A fitted model's guesses:

1. amorphous Te46Nb37Ti17 oxide: ML-r2SCAN+rVV10 (remark: a learned potential made the glass) Young's modulus E 62 GPa